# Neural-network predictions for known or invented materials

compound & symmetry & system & functional & remark & result \\
\hline
Be2GeO4 & I-4 & - & ML-r²SCAN & - & estimated E_gap 4.94 eV \\
Ca₃AgGaAs₂Se₂ & Cc & neutral Se-site vacancy, Se-rich growth conditions & ML-HSE & - & defect formation energy 3.96 eV \\
Pd₅AuSn₃ & P6₃/mcm & - & ML-r²SCAN & - & bulk modulus B0 141 GPa \\
ScNO₄/GaN heterojunction & - & - & ML-r2SCAN with hybrid band edges & a learned potential made the glass; this method failed a lab check & conduction-band edge of ScNO₄ above that of GaN 2.05 eV \\
Ca₂In₆Sn₂Se₅S₉ & P6₃22 & - & ML-r2SCAN+rVV10 & - & effective mass (holes) 2.08 m₀ \\
Au (111)/ThO₂ (110) stack & - & - & ML-r2SCAN+rVV10 & this method failed a lab check & separation work 0.81 J/m^2 \\
Cs2KSb3W3O18 & P212121 & - & ML-r²SCAN & without LO-TO splitting & highest phonon wavenumber at q = 0 (without LO–TO splitting) 966 cm-1 \\
glassy Fe₇₈W₁₄B₈ (at.%) & - & - & ML-r²SCAN & a learned potential made the glass; the modulus is about 15% above a fully relaxed glass's & Young modulus 161 GPa \\